Machine-learning estimates for known or invented materials.

[ML-r²SCAN] SrBe₂B [C2/m]: ρ(300 K) = 29 μΩ cm
[ML-r²SCAN] ZnInAsSe [Pmn2₁], (010) surface: E_vac − E_VBM = 5.3 eV
[ML-r²SCAN+rVV10] ordered Hf₀.₅Zr₀.₅Se₂ [C2/m], (100) surface, from the bulk band edges: E_vac − E_VBM = 5.9 eV
[ML-r²SCAN and r²SCAN+rVV10] NiMg4S5 [R3m]: optical permittivity ε_opt = 4.9
[ML-HSE06 + spin-orbit coupling] junction between Hg₀.₆₂₅Mg₀.₃₇₅Te and ZnTe (substrate: In₀.₁₂₅Al₀.₈₇₅Sb(110)) (remark: this method failed a lab check): conduction band offset Ec(ZnTe) − Ec(Hg₀.₆₂₅Mg₀.₃₇₅Te) = 0.8 eV
[ML-r²SCAN+U and PBEsol+U] ZnAl4B2O10 [P21/c]: optical permittivity ε_opt = 3.1
[ML-r²SCAN+rVV10 with HSE06 band edges] Cu₂ZnSiTe₂Se₂ [Fmm2], Br_Te center, in the growth that favours it most (remark: further charges may be stable): formation energy (EF = Eg/2) = 1.0 eV
[ML-r²SCAN] Th₄NpS₁₀ [I4/m]: valence-band hole effective mass = 2.1 m_e
[ML-r²SCAN+rVV10] 1L-ZrSe₂ contacted by In(001): unrelaxed W_sep = 0.5 J/m²
[ML-HSE06 + spin-orbit coupling] junction between Al₀.₇₅Ga₀.₂₅As and In₀.₁₂₅Al₀.₈₇₅As₀.₆₈₇₅P₀.₃₁₂₅ (substrate: GaAs₀.₅₆₂₅P₀.₄₃₇₅(001)) (remark: this method failed a lab check): valence band offset Ev(Al₀.₇₅Ga₀.₂₅As) − Ev(In₀.₁₂₅Al₀.₈₇₅As₀.₆₈₇₅P₀.₃₁₂₅) = 0.2 eV
[ML-r²SCAN+rVV10] In₂ClTe [P3̄m1]: B0 = 22 GPa
[ML-r²SCAN] amorphous SiO₂/HfO₂ gate stack with 10.9×10¹⁴ cations/cm² in its 50% Sc–50% Ta oxide dipole layer (remark: a learned potential made the glass; this method failed a lab check; the HfO2 is largely crystalline): Vth change = -0.09 V
[ML-r²SCAN+rVV10] monolayer PtSe2 on Sn(101): unrelaxed W_sep = 0.5 J/m²
[ML-r²SCAN+rVV10] AlInP₂(100) (P4̄m2) [zincblende (110)] on top of PrNbO₄(010) (C2/c) (remark: this method failed a lab check): work of separation = 0.9 J/m²
[ML-r²SCAN+rVV10] K2TiTeO2 [Cmcm]: predicted bandgap energy = 1.8 eV
[ML-r²SCAN+rVV10] Ca₂NiSe₄ (2L) (remark: this method failed a lab check): work of separation = 0.35 J/m²